These calculated values have been blurred a little, so none is exact

Compound & Space group & System & Method & Remark & Result \\
\hline
4H-SiC & P63mc & S on C's site next to Ti on Si's site & approximate hybrid DFT (HSE06) & - & association energy (S(C)^{×} + Ti(Si)^{×} → (S(C)-Ti(Si))^{×}, energy released on pairing) 0.98 eV \\
InP (indium(III) phosphide) & - & oxygen interstitial migration, q = 0 & approximate hybrid DFT (HSE06) & - & three-dimensional migration energy 2.66 eV \\
HfZrO4 & Pc & N on O's site next to Y on Hf's site, an ordered alloy & approximate hybrid DFT (HSE06) & the host may rearrange around N_O–Y_Hf(+4); N_O–Y_Hf(+4) may not be converged & charge-state transition level (+4/+3) referenced to the VBM 0.85 eV \\
monoclinic hafnium dioxide & - & hafnium-site aluminum next to hafnium-site zirconium & approximate hybrid DFT (HSE06) & the host may rearrange around Al_Hf–Zr_Hf(+1); the host may rearrange around Al_Hf(+1) & association energy (Al(Hf)^{•} + Zr(Hf)^{×} → (Al(Hf)-Zr(Hf))^{•}, energy released on pairing) 0.33 eV \\